Rough figures, taken from calculations and perturbed at random

approximate HSE06 run on beta-Ga2O3, Ca_Ga substitution next to Hf substituting for Ga finished: complex binding energy with E_F at the host's own trapped hole's level = -0.08 eV
approximate HSE06 run on beta-Si3N4, C substituting for N paired with substitutional Hf on the Si sublattice finished: binding energy evaluated at mid-gap = -0.16 eV
approximate r2SCAN run on MoS2, interstitial Co atoms carrying total charge +1, bulk 2H, unpaired electrons: 2 finished: kinetic barrier to long-range diffusion (within the (0 0 1) plane) = 0.14 eV
approximate HSE06 run on sapphire (Al2O3), 1NN complex of the Ge_Al substitutional defect with Cl occupying one O site finished: binding energy associated with Cl_O(+1) + Ge_Al(-2) → Cl_O–Ge_Al(-1) = 1.63 eV
approximate HSE06 run on Si-I, C on Si's site next to C on Si's site finished: binding energy of the -1 complex = -1.04 eV
approximate r2SCAN run on zinc-blende AlAs, +1 state of Ga in interstitial configuration finished: diffusion barrier (in all three dimensions) = 1.52 eV
approximate HSE06 run on orthorhombic Si2N2O, nearest-neighbor pair of P on the Si site and a P_Si substitution finished: ε(0/-2) referenced to the valence band edge = 5.43 eV
approximate HSE06 run on monoclinic ZrO2 [P21/c], interstitial O next to interstitial O finished: equilibrium binding energy at the conduction band's bottom = -0.54 eV
approximate HSE06 run on monoclinic HfO2 [P21/c], C on O's site next to Si on Hf's site finished: (+4/+3) level measured from the valence band maximum = 2.6 eV
approximate HSE06 run on wurtzite GaN [P63mc], 1NN complex of the Sc-on-Ga substitution with Ga at an interstitial site (remark: the host may rearrange around Sc_Ga–Ga_i(0)) finished: E_B (neutral) = 0.51 eV
approximate r2SCAN run on rock-salt ZrN, P_N + V_N complex finished: energy barrier for diffusion (excluding formation) (in all three dimensions) = 3.68 eV
approximate HSE06 run on wurtzite BeO, nearest-neighbour pair of a vacancy on the Be sublattice and one H atom in an interstitial position finished: neutral binding energy = 7.62 eV